Neural-network predictions for materials that may not exist.

ZnTe(110) grown on ZnGeAs₂(110) by ML-r²SCAN+rVV10 (remark: this method failed a lab check) -> separation work 0.8 J m-2
MgNi₃O₄ [Pm-3m, cubic] by ML-r2SCAN -> CBM effective mass 1.4 m_e